Machine-learning estimates, not calculations

According to estimated HSE06, As on Si's site next to Fe on Si's site in α-quartz SiO2 has a binding energy of the complex formed via As_Si(+1) + Fe_Si(-1) → As_Si–Fe_Si(0) of 1.34 eV.

At the surrogate HSE06 level, Be on Si's site next to Na on Si's site in 4H-SiC shows a reaction energy gain for Be_Si(-2) + Na_Si(-2) → Be_Si–Na_Si(-4) of -1.07 eV.

According to estimated HSE06, the first-neighbour pair formed by interstitial Be and Ni substituting for Ge in quartz-type GeO2 has a binding energy for E_F pinned at the conduction band's bottom of 1.75 eV.

According to estimated r2SCAN, interstitial Ni diffusion in InP (F-43m) (zinc-blende, charge 0) has a migration enthalpy of 0.7 eV.

At the estimated HSE06 level, the As_Zr substitutional defect directly beside Cd at a site normally held by Zr in Hf0.5Zr0.5O2 in hafnia's polar orthorhombic form, with Hf and Zr in alternate (001) planes shows a binding energy (positive if they attract) (As_Zr(+1) + Cd_Zr(+1) → As_Zr–Cd_Zr(+2)) of 0.42 eV.

According to surrogate HSE06, W migration by the vacancy mechanism in GaP (F-43m) (zinc-blende, on Ga's site, paired with a vacancy of Ga, charge 0) has a hopping barrier for long-range diffusion of 2.48 eV.

At the ML-HSE06 level, the first-neighbour pair formed by Zr at a site normally held by Al and Si occupying one La site in rhombohedral LaAlO3 shows a binding energy for E_F pinned at the valence band's top of 0.11 eV.

According to ML-HSE06, substitutional Cd on the Si site immediately neighbouring substitutional Mg on the Si site in diamond cubic Si (Fd-3m) has a binding energy (positive if they attract) (Cd_Si(0) + Mg_Si(-1) → Cd_Si–Mg_Si(-1)) of 1.84 eV.

At the ML-r2SCAN level, Nb_Ga with a neighbouring V_Ga, q = -1 in Ga2O3 (β-phase) shows a migration barrier of 2.68 eV.

According to estimated HSE06, the C_i-Zn_i complex in zinc-blende ZnSe has a complex binding energy for total charge +1 of 1.72 eV.

At the surrogate HSE06 level, substitutional Sr on the Zn site adjacent to interstitial Co in zinc-blende ZnS (F-43m) (remark: shallow levels aren't counted) shows a ε(+1/0) − E_V of 3.1 eV.

According to ML-estimated HSE06, the As_Al-Ga_Al complex in wurtzite AlN has a pair binding energy for a Fermi level at the conduction band's bottom of 0.09 eV.

At the ML-estimated HSE06 level, the Li_B-Zn_B complex in cubic BAs (F-43m) (remark: shallow levels aren't counted) shows a ε(-1/-2) − E_V of 0.94 eV.

According to ML-HSE06, the Se_Ge-F_i pair in germanium has a binding energy (attraction positive) for Se_Ge(+2) + F_i(-1) → Se_Ge–F_i(+1) of 0.86 eV.

According to surrogate HSE06, the B monovacancy directly beside the Na_B substitutional defect in bulk hexagonal BN has a fixed-charge binding energy for Na_B(0) + v_B(0) + h⁺ → Na_B–v_B(+1) of 4.85 eV.

According to ML-r2SCAN, Y interstitial carrying total charge +3 in zinc-blende GaSb has an activation energy for migration of 1.44 eV.